Surrogate-model predictions

With ML-estimated HSE06 hybrid DFT, we obtain for a pair made of a silicon interstitial and fluorine in an interstitial position (Si_i–F_i) in 4H-carborundum (#186) (remark: shallow levels aren't counted) a transition level above valence band (0/-1) of 2.73 eV.